a-HfO2 with an Ir3Y overlayer, interfacial oxygen 7 nm⁻² by ML-DFT-r2SCAN (remark: a learned potential made the glass; this method failed a lab check) => effective work function 4.68 eV
BaAgAuS2 (space group Cmme) by ML-r²SCAN+rVV10 => static permittivity 16.0
LaGaN2 (space group P3121) by ML-DFT-r2SCAN (remark: without LO-TO splitting) => top optical phonon 729 cm-1
C10H9BrINO2 (space group P21) by ML-r²SCAN+rVV10 => bulk modulus 12.3 GPa
InAlP2(001)–HfRh interface by ML-r²SCAN with HSE06 band edges (remark: this method failed a lab check) => electron barrier 0.96 eV
Bi2MgO4 (space group R3c), (11-20) surface by ML-DFT-r2SCAN => surface energy 0.67 J/m2
cubic FeNi3(100)/cubic Si(100) stack, lattice match 4 by ML-r²SCAN+rVV10 (remark: this method failed a lab check) => work of separation 4.17 J/m²
La20Si9Sn6Mo3Ir2 (space group Pmc21) by ML-DFT-r2SCAN => energy of formation -0.73 eV/atom
Au3Cu on SiGe(001) by ML-r²SCAN with HSE06 band edges (remark: this method failed a lab check) => electron barrier 0.78 eV
Na2CuPuCl8 (space group P-1) by ML-DFT-HSE06 => predicted band gap 2.36 eV
amorphous Sb70Nb30 oxide by ML-DFT-r2SCAN (remark: a learned potential made the glass) => predicted gap with tail states 2.69 eV
Bi3O2F5 (space group P2/c) by ML-DFT-HSE06 => electronic permittivity 3.67
PbSn0.75Ti0.25O3/SrSnO3 heterojunction, pseudomorphic on PrScO3(001) by an ML model of a dielectric-dependent hybrid + spin-orbit coupling (remark: this method failed a lab check) => electron barrier from the first layer into the second -0.23 eV
CuZn(110) on a Sc2Si2O7(110) (thortveitite type) substrate by ML-r²SCAN+rVV10 with HSE06 band edges => electron barrier 1.94 eV
Ti4Mo3Cu (space group Pmmm) by ML-DFT-r2SCAN => predicted band gap 0.00 eV
ScAsSe2S2 (001) (space group P-1), from the bulk band edges by ML-r²SCAN+rVV10 => ionization energy 6.39 eV